- Cu2CdGeTe2Se2 (C2), interstitial H: ML-HSE06 (remark: further charges may be stable) transition level above valence band (+1/0) 0.71 eV
- Cu₃AlO₆ (Ia3̄), point defect F_O: ML-HSE06 (remark: further charges may be stable) transition level above valence band (+1/0) 0.98 eV
- MgIn₁₀Se₁₀S₆ (Cm), point defect Se_In: ML-HSE06 (remark: further charges may be stable) transition level above valence band (+1/0) 0.73 eV
- PbGa3O6 (R-3), Cl on O's site: ML-r2SCAN with HSE06 band edges (remark: further charges may be stable) transition level above valence band (+1/0) 1.87 eV
- AgNi2InS4 (I-42m), Ni on Ag's site: ML-r2SCAN with HSE06 band edges (remark: further charges may be stable) transition level above valence band (+1/0) 0.85 eV
- Si(HPO4)2 (P1), Si on H's site: ML-DD-RSH-CAM (remark: further charges may be stable) transition level above valence band (+1/0) 7.14 eV
- PtS₂ (R3̄m), point defect Hᵢ: ML-HSE06 (remark: further charges may be stable) transition level above valence band (+1/0) 1.29 eV
- Ba(N3)2 (P21/m), interstitial H: ML-HSE06 (remark: further charges may be stable) transition level above valence band (+1/0) 2.36 eV